ML-DFT-r2SCAN gives FrNb3O6 in Pccn an effective mass (holes) of 2.8 m0.

ML-r²SCAN+U predicts that KCuRh2O4 in P-3m1 has an effective mass (holes) of 5 m0.

ML-r²SCAN+U gives La2NiTiO6 in C2/m an effective mass (holes) of 2.7 m0.

ML-r²SCAN+U+rVV10 predicts that MnTl2VFe2Cl12 in P1 has an effective mass (holes) of 8 m0.

ML-r²SCAN+rVV10 gives K3YSc2Se6 in C2/m an effective mass (holes) of 0.6 m0.

ML-r²SCAN+rVV10 gives Ba(SH)<sub>2</sub> in P-3m1, #164 an effective mass (holes) of 1.4 m0.

ML-r²SCAN+rVV10 gives SrV2Pt4Se8Br3 in P-1 an effective mass (holes) of 3 m0.

ML-DFT-r2SCAN gives K<sub>2</sub>LaU<sub>2</sub>Te<sub>2</sub>O<sub>14</sub> in C2/c, #15 an effective mass (holes) of 10 m0.

ML-r²SCAN+rVV10 predicts that Rb<sub>3</sub>Y<sub>3</sub>TiSe<sub>8</sub> in R-3m, #166 has an effective mass (holes) of 0.6 m0.

ML-r²SCAN+U predicts that BaPd<sub>2</sub>F<sub>6</sub> in P-31m, #162 has an effective mass (holes) of 12 m0.

ML-DFT-r2SCAN predicts that RbAcAsH in P-4, #81 has an effective mass (holes) of 1.4 m0.

an ML model of a calculation of effective masses (r²SCAN on HSE06's structure, without spin-orbit coupling) gives LaTiOSe2 in C2/m a mean hole effective mass m<sub>h</sub>* of 3 m0.

ML-HSE06 with spin-orbit coupling where it matters, averaged at 300 K, over all directions predicts that Ag<sub>2</sub>PbBr<sub>4</sub> in Cm, #8 has a direction-averaged hole mass from HSE06 of 1.2 m0.

ML-DFT-r2SCAN gives CsBrO<sub>3</sub> in Pmn2<sub>1</sub>, #31 an effective mass (holes) of 3.1 m0.

ML-r²SCAN+rVV10 gives MgIn<sub>2</sub>Se<sub>4</sub> in I-42m, #121 an effective mass (holes) of 0.9 m0.

ML-r²SCAN+rVV10 gives Cs<sub>2</sub>GeSeS<sub>2</sub> in C2/m, #12 an effective mass (holes) of 2.7 m0.